Learned estimates of DFT results for real and hypothetical materials

[ML-r²SCAN] Ca2RhHfO6 in P6_3mc: ΔH_f = -2.68 eV atom⁻¹
[ML-r²SCAN] ScAg4In in F-43m: ΔH_f = -0.14 eV atom⁻¹
[ML-r²SCAN] MgZnAl3 in P21/m: ΔH_f = 0.04 eV atom⁻¹
[ML-r2SCANh] Sc2Fe4O9 in Pbam: ΔH_f = -2.46 eV atom⁻¹
[ML-r²SCAN] Sc3ZrRu in C2/m: ΔH_f = -0.27 eV atom⁻¹
[ML-r²SCAN] Y8GeP3S4 in R-3m: ΔH_f = -2.04 eV atom⁻¹
[ML-r²SCAN] CoPt4Cu5 in I4/mmm: ΔH_f = -0.12 eV atom⁻¹
[ML-r2SCAN+U] Zn3WO5 in Pmma: ΔH_f = -1.71 eV atom⁻¹